Approximate values from a learned model for materials that may not exist (not calculations).

Calculations on the Ba₆O₈Ti (110) surface (space group Fm3̄m) (from the bulk band edges) with ML-HSE06 yield an ionization potential of 3.25 eV.
Calculations on the C₂O₆PbPt (0001) surface (space group R3̄) (from the bulk band edges) with ML-r2SCAN+U yield an ionization potential of 4.86 eV.